Rough figures, taken from calculations and perturbed at random

With approximate HSE06, we obtain for B on C's site next to B on C's site in 4H-SiC (P63mc) (remark: B_C–B_C(+4) may not be converged; at or just beyond a band edge in HSE06) a distance of the +4/+1 level below the conduction band of 3.43 eV.
With approximate HSE06, we obtain for F on O's site next to interstitial H in monoclinic ZrO2 (P21/c) a +2/0 charge-state transition energy above the VBM of 3.87 eV.
Calculations on the first-neighbour pair formed by As substituting for Si and an interstitial Si atom in Si-I with approximate HSE06 (remark: As_Si–Si_i(-1) has rearranged away from the named sites) yield a binding energy for E_F pinned at the conduction band's bottom of 1.67 eV.
With approximate HSE06, we obtain for one Te atom in place of a host As atom directly beside Zn occupying one Ga site in zinc-blende GaAs a binding energy (positive if they attract) (between neutral defects) of 2.09 eV.